Machine-learning estimates, not calculations

Crystal; Theory; Remark; Work of separation [J/m²]
Fm-3m K2Pt(110) on F-43m AlP(110); estimated r²SCAN+rVV10; -; 1.08
P21/m Ta2Se3(10-1) on P42/nmc Nb4O5(100); estimated r²SCAN+rVV10; -; 1.58
tetragonal Ca4As2O(001) covered by HfO2(001) [Pbca]; estimated r²SCAN+rVV10; -; 1.23
tetragonal CrO2(101) covered by hexagonal Ti3Se4(11-20); estimated r²SCAN+rVV10; -; 1.23
Al(111) on top of Ta-terminated TaN(10−12) (tungsten carbide type); estimated r²SCAN+rVV10; this method has passed no lab check, and failed one on pairs that react; 3.34
cubic CuI(111)B covered by rhombohedral B(10-11); estimated r²SCAN+rVV10; -; 1.43
hexagonal Ho(0001) covered by orthorhombic Ti6Ge5(010); estimated r²SCAN+rVV10; -; 2.97
cubic GeTe(111) covered by pyrochlore Bi2Ru2O7(111); estimated r²SCAN+rVV10; this method failed a lab check: work of separation; 1.08
rhombohedral AlF3(10-11) covered by orthorhombic Pd2B(101); estimated r²SCAN+rVV10; this method failed a lab check: work of separation; 0.36
α-SrTa2O6(100) covered by cubic K2SiF6(110); estimated r²SCAN+rVV10; -; 0.67
monoclinic ZrSe3(001) covered by cubic ScNiSb(110); estimated r²SCAN+rVV10; -; 1.09
face-centered cubic Pt(110) covered by cubic ScPd3(100); estimated r²SCAN+rVV10; -; 4.51
body-centered cubic Na(110) covered by hexagonal YSi2(11-20); estimated r²SCAN+rVV10; -; 0.9
orthorhombic HfSi(210) covered by cubic ThN(100); estimated r²SCAN+rVV10; -; 2.12
hexagonal LiPd(10-10) covered by cubic ScPt3(100); estimated r²SCAN+rVV10; -; 3.49
P63/mcm Hf5Si3(10-10) on Fd-3m MgSc2S4(110); estimated r²SCAN+rVV10; this method failed a lab check: work of separation; 2.23